Estimates only: a machine-learned model predicted what each named method would give, and no value below is a calculation or measurement. Some random noise has been added.

What does surrogate HSE06 hybrid DFT give for the interstitial trapping energy (energy before capture minus energy after, neutral charge states throughout) of the Co_i defect trapped by the CV cluster in diamond-cubic Ge (Fd-3m)? 3.8 eV.
If you need the trapping energy (energy released when the neutral cluster binds one more neutral interstitial) for a vacant site bordered by one P in substitutional positions in Ge with the Mo_i defect attached, surrogate HSE06 hybrid DFT gives 3.8 eV.
Checked the surrogate HSE06 hybrid DFT binding energy (positive if they attract) (between neutral defects) for N on Ge's site next to interstitial B in diamond-cubic Ge (Fd-3m) and got 4.07 eV.
Based on surrogate HSE06 hybrid DFT, the binding energy (positive if they attract) (between neutral defects) for Ca on Ge's site next to Hf on Ge's site in zinc-blende SiGe (F-43m, an ordered alloy) is estimated at 0.9 eV.
The surrogate HSE06 hybrid DFT data give the pair binding energy (positive means attraction) for neutral defects for the H_i-Fe_i complex in zinc-blende SiGe (ordered arrangement of the alloy atoms) as about 1.7 eV.
Note on Nb on Si's site next to interstitial Co in diamond cubic Si (Fd-3m): pairing energy (energy released on pairing) for neutral pair from neutral constituents with surrogate HSE06 hybrid DFT is 1.3 eV.
For the V_Si-F_Ge complex in zinc-blende Si0.5Ge0.5 (alloy in an ordered configuration), we find the surrogate HSE06 hybrid DFT binding energy (positive if they attract) (between neutral defects) to be about 1.8 eV.
As for a N–La defect pair (N_i–La_Ge) in zinc-blende Si0.5Ge0.5 (ordered arrangement of the alloy atoms), the binding energy (neutral pair from neutral constituents, positive means attraction) with surrogate HSE06 hybrid DFT comes out at 2.3 eV.
For the interstitial-to-cluster binding energy for a single Te4V defect in α-germanium after capturing interstitial Li (remark: all defects neutral), the surrogate HSE06 hybrid DFT value is 0.73 eV.
For a H–H defect pair (H_i–H_Ge) in zinc-blende SiGe (F-43m, cubic, chemically ordered alloy), we find the surrogate HSE06 hybrid DFT complex binding energy (neutral pair from neutral constituents, positive means attraction) to be 2.65 eV.
The table lists the surrogate HSE06 hybrid DFT binding energy (energy released on pairing) for neutral defects for a nearest-neighbor Cl(Ge)–Li(Ge) pair in Ge as about 2.86 eV.
Within surrogate HSE06 hybrid DFT, the binding energy (positive if they attract) (between neutral defects) for an O–Ga defect pair (O$_{Si}$–Ga$_{Si}$) in zinc-blende SiGe (F$\bar{4}$3m, ordered alloy) comes to about 0.9 eV.
